# Approximate values from a learned model for known or invented materials

[ML-r²SCAN+rVV10 with HSE06 band edges] I41md NbP(101) on Cmc21 Ag5SbS4(010) (remark: this method failed a lab check): electron barrier height = 0.7 eV
[ML-r²SCAN+rVV10] cubic PbTiO3(110)/MAX-phase Ti2AlN(0001) stack (remark: this method failed a lab check): ideal work of separation = 3.7 J m-2
[ML-r²SCAN with HSE06 band edges] majindeite (Mo3Mg2O8), Nb_Mo (remark: further charges may be stable): acceptor ionization energy (0/1-) = 1.8 eV
[ML-HSE06 with spin–orbit coupling] Ge0.96875Sn0.03125/In0.0625Ga0.9375As0.875P0.125 on Si0.375Ge0.625(001) (remark: this method failed a lab check): CBM of In0.0625Ga0.9375As0.875P0.125 relative to Ge0.96875Sn0.03125 = 0.0 eV